| compound | space group | functional | CIE L* |
|---|---|---|---|
| orthorhombic Ca3Pd11 | Immm, No. 71 | ML-r2SCAN | 80 |
| Pt2AuNb3 | P4/mmm | ML-r2SCAN | 82 |
| orthorhombic GaIn5 | Cmmm, No. 65 | ML-r2SCAN | 96 |
| Rb2In7Bi | P-4m2 | ML-r2SCAN+rVV10 | 83 |
| monoclinic Ni2ZrTe3 | P21/m, No. 11 | ML-r2SCAN | 67 |
| cubic Ga2Al | Fd-3m, No. 227 | ML-r2SCAN | 97 |
| rhombohedral IrOs6Ru2O18 | R-3m, No. 166 | ML-r2SCAN | 61 |
| orthorhombic La14GdNi16Sn9 | Immm, No. 71 | ML-r2SCAN | 76 |
| cubic ZrCoGa2 | Fm-3m, No. 225 | ML-r2SCAN | 75 |
| Au3W2Mn2 | R-3m | ML-r2SCAN | 80 |
| monoclinic Pd6ZnAl5 | Pm, No. 6 | ML-r2SCAN | 80 |
| La4Mg2Zr | Cmmm | ML-r2SCAN | 86 |
| orthorhombic ZrW3Ru4 | Pmmm, No. 47 | ML-r2SCAN | 81 |
| monoclinic ordered Ba0.6Ca0.4Ge | Cm, No. 8 | ML-r2SCAN | 71 |
| monoclinic Sc4SbTeAu2 | P2/m, No. 10 | ML-r2SCAN | 68 |
| orthorhombic BaAlTaGa2 | Imm2, No. 44 | ML-r2SCAN | 76 |